# Estimates from a network trained on simulations for known or invented materials

ML-r2SCAN meta-GGA predicts that Dion–Jacobson phase CsSr2Nb3O10 has an elastic constant (C66) of 68.8 GPa.

ML-r2SCAN meta-GGA gives Sc2VSi13Rh2Au4 (space group #21) an elastic constant (C66) of 68.6 GPa.